Estimates, from a fitted model

For each compound: ML-estimated band gap energy [eV]; ML-estimated point of fusion [K]; ML-estimated enthalpy of formation ΔH_f [eV/atom]; ML-estimated room-temperature thermal conductivity [W/(m K)]; ML-estimated shear modulus G [GPa]
ScClO | 5.73 1800 -3.3 8 28.0
K3Ga3Si7S20 | 3.72 1100 -1.0 1.3 15.3
Ca0.79Eu0.21ZrO3 | 3.60 2400 -3.7 2.7 86
Er1.18Ho0.82Ir2O7 | 0.34 1900 -2.3 3.6 72
KBi3Se5 | 0.48 1000 -0.51 0.70 16.5
NiS1.5Se0.5 | 0.34 1100 -0.41 4.2 51
Ag2ZnSiSe4 | 2.36 1100 -0.48 0.43 17.4
neodymium diselenide | 1.00 1900 -1.8 3.2 37.3
Ba0.7Sr0.3I2 | 4.91 930 -2.0 0.56 9.6
Tl3In2Br9 | 3.16 640 -1.0 0.36 7.4
ZnSb2SO7 | 4.13 940 -1.6 1.4 21.5
Ga0.75In0.25As | 1.09 1300 -0.37 10 40.0
C0.2Ba0.8O0.98 | 3.78 1700 -2.7 1.3 25.7
Cs3Bi1.21Sb0.79Br9 | 2.40 940 -1.3 0.24 7.3
Cs2MoF6 | 2.39 900 -2.9 1.4 10.4
RbGdSc2Se2S3 | 1.95 1700 -2.1 1.5 28.2
NaGe3Bi3 | 0.47 590 -0.09 7.0 13.9
BiIrSe0.25S0.75 (P213) | 0.63 1600 -0.38 4.2 69
Ba3Tb2As4S16 | 2.49 1200 -1.2 0.9 16.2
YSeNiH3O7 | 4.01 1000 -1.7 2.0 34.1
Ag2PtF6 | 2.92 680 -1.4 0.9 9.6
Na2BeTe2 | 2.97 1100 -0.8 1.7 11.6
HgCr2Se3.8Te0.2 (Fd-3m) | 0.68 1300 -0.59 1.5 25.1
Be0.25Zn0.75Se | 3.20 1600 -0.9 5.7 33.5